Machine-learning estimates, not calculations

Q: What does ML-predicted r2SCAN+rVV10 give for ScAl3(110) deposited on TaB2(0001)?
A: The interfacial work of separation is 3.59 J/m^2.

Q: What does ML-predicted r2SCAN+rVV10 give for a Mo(110)/baddeleyite-type ZrO2(111) stack (remark: this method failed a lab check: a work of adhesion's change between two substrates)?
A: The interfacial work of separation is 1.8 J/m^2.